Estimates from a network trained on simulations for known or invented materials (not calculations):

| Compound | Space group | Method | Intraband plasma frequency [eV] |
|---|---|---|---|
| monoclinic CuV$_{2}$Se$_{4}$ (copper vanadium selenide) | C2/m | ML-r²SCAN | 1.65 |